ML-r2SCAN predicts that monoclinic NaBPO4F (P2_1, #4) has a static relative permittivity of 5.33. ML-r²SCAN on a learned potential's paths predicts that migration of the Co vacancy in orthorhombic Hf3ScMn4Co2Pd2 (Amm2, #38) (path: the easiest) has a migration energy of 1.53 eV. ML-r²SCAN+rVV10 gives InP(110) [F-43m] deposited on Hf2Si(101) [I4/mcm] (remark: this method failed a lab check) a separation work of 2.29 J/m². ML-PBEsol+U predicts that monoclinic Y3VO6 (Cm, #8) (remark: without LO-TO splitting) has a top zone-centre optical mode of 639 cm⁻¹. ML-r²SCAN with HSE06 band edges predicts that Ge_Hf in tetragonal Hf3GeO8 (I-42m, #121) (at the chemical potential limit most favorable to the defect) (remark: further charges may be stable) has a defect formation energy at mid-gap of 0.66 eV. ML-r²SCAN+rVV10 with HSE06 band edges gives monolayer GaSe on Ta2Se (remark: this method failed a lab check) a barrier height Φ_Bn of 0.50 eV. ML-r²SCAN+rVV10 gives amorphous Ta72Si20Hf4C4 oxide (remark: a learned potential made the glass) an elastic modulus (E) of 84 GPa. ML-r2SCAN gives tetragonal Pt4Zn3Al (001) (I4/mmm, #139) a workfunction of 4.18 eV.